Task: estimate the ML-r²SCAN+rVV10 with HSE06 band edges result for Cr2O3(01-12) [R-3c]/VFeSb(110) [F-43m].
Answer: VBO (Cr2O3 relative to VFeSb) -2.07 eV

Task: estimate the ML-r²SCAN+rVV10 with HSE06 band edges result for NaYS2(10-11) [R-3m]/AlSb(111)B [F-43m].
Answer: VBO (NaYS2 relative to AlSb) -2.12 eV

Q: What does ML-r²SCAN+rVV10 with HSE06 band edges give for Cu2ZnGeS4(001) [I-42m]/SrBi2Nb2O9(100) [Cmc21], lattice match 2?
A: The VBO (Cu2ZnGeS4 relative to SrBi2Nb2O9) is 2.68 eV.

Task: estimate the ML-r²SCAN+rVV10 with HSE06 band edges result for P42/mnm ZnF2(110) on Cmcm InI(010), fit 2.
Answer: VBO (ZnF2 relative to InI) -5.19 eV

Task: estimate the ML-r²SCAN+rVV10 with HSE06 band edges result for GeTe(11-20) [R3m]/SnO2(100) [P42/mnm].
Answer: VBO (GeTe relative to SnO2) 3.49 eV

Q: What does ML-r²SCAN+rVV10 with HSE06 band edges give for CaZrO3(010) [Pnma]/Si(110) [Fd-3m], lattice match 2?
A: The VBO (CaZrO3 relative to Si) is -3.62 eV.

Q: What does ML-r²SCAN+rVV10 with HSE06 band edges give for La4Ti3O12(10-14) [R-3]/AlP(110) [F-43m]?
A: The VBO (La4Ti3O12 relative to AlP) is -2.69 eV.

Q: What does ML-r²SCAN+rVV10 with HSE06 band edges give for BaO(100) [Fm-3m]/HfO2(100) [P42/nmc]?
A: The VBO (BaO relative to HfO2) is 0.92 eV.